Estimated by a model fitted to DFT

[estimated r2SCAN+rVV10] orthorhombic CaAg(010) on TaN(11-20) [P-62m]: work of separation = 2.08 J/m²